Machine-learning estimates, not calculations

rhombohedral Sb (01-15) on trigonal Ti2O (0001); estimated r2SCAN+rVV10; work of separation: 2.68 J/m²